compound; symmetry; theory; remark; result
K3IBr2; P-3m1; ML-r2SCAN shifted to the HSE06 gap with spin–orbit coupling; -; Abbe number 32.5
monoclinic Ti3Te2Se2; #12; ML-DFT (r2SCAN); probably metallic, and in good metals electrons carry most of the heat; minimum lattice thermal conductivity 0.669 W/(m K)
triclinic Ta6Sr5O20; #2; ML-r2SCAN shifted to the HSE06 gap; -; refractive index at 589 nm 2.08
monoclinic IrSb2; #14; ML-DFT (r2SCAN); -; vibrational free energy (600 K) -166 meV/atom